A fitted model's guesses for materials that may not exist (not calculations).

## melt-quenched amorphous Al0.35Ge0.35Sc0.3O1.675
an ML model of a learned potential results
density: 3.53 g/cm³

## Au2ScTe4 (space group I-42m)
ML-r2SCAN+rVV10 results
bulk modulus: 34.4 GPa